Compound & Space group & System & Method & Remark & Result \\
\hline
NdOCl(001) (P4/nmm) on BaTiO$_3$(210) (P4mm) & - & - & ML-r²SCAN+rVV10 with HSE06 band edges & 4f levels left out & valence offset (film less substrate) -1.17 eV \\
(001) Na$_5$Ta$_{12}$V$_{20}$ surface & No. 12 & - & an ML model of the study of adsorption in HSE06 (starting from r²SCAN's structures) & - & adsorption energy of O by HSE06 -0.15 eV \\
SnSi$_5$ & No. 44 & P atom occupying a Si lattice site, in the growth environment that most promotes this defect & ML-r²SCAN with HSE06 band edges & further charges may be stable & formation energy with Fermi level in mid gap 0.42 eV \\
(01$\bar{1}$1) Zn$_2$Ga$_3$ surface & No. 164 & - & ML-r²SCAN & - & work function 4.15 eV \\
Zn$_7$CoSe$_8$ & No. 216 & - & ML-r²SCAN+rVV10 & without LO-TO splitting & top optical phonon 237 cm-1 \\
Zn(0001) coating on C-terminated Ti$_3$AlC(001) & - & - & ML-r²SCAN+rVV10 & this method failed a lab check & work of separation 2.06 J/m² \\
a-Se-In-Sb-Si (26 at.% In, 15 at.% Sb and 10 at.% Si, balance Se) & - & - & ML-r²SCAN+rVV10 & a learned potential made the glass & formation energy -0.34 eV/atom \\
HfZnGe$_2$ & No. 129 & - & ML-r²SCAN & - & plasma frequency 3.33 eV \\